Estimates, from a fitted model

So the ML-estimated lowest direct gap of BiS<sub>0.93</sub>Se<sub>0.07</sub>I is 1.5 electron volts.
The ML-estimated bandgap of Cs3Sb1.8Bi0.2Cl9 (P321) is 2.7 electron-volts (room temperature).